Estimates for ideal, clean interfaces

Calculations on R-3m Ti5Al2C3(0001) on P6/mmm TaB2(10-11) with ML-predicted r2SCAN+rVV10 yield a work of separation per unit area of 4.5 J m⁻².
Calculations on rhombohedral CsICl<sub>2</sub>(01-12) covered by cubic Ca(110) with ML-predicted r2SCAN+rVV10 (remark: this method failed a lab check: work of separation) yield a work of separation per unit area of 2.7 J m⁻².
With ML-predicted r2SCAN+rVV10, we obtain for orthorhombic ThSe<sub>2</sub>(100) covered by tetragonal TiAl(110) (remark: this method failed a lab check: work of separation) a work of separation per unit area of 1.1 J m⁻².
With ML-predicted r2SCAN+rVV10, we obtain for Fm-3m PbF2(110) on P21/c Ca3WO6(10-1) a work of separation per unit area of 1.5 J m⁻².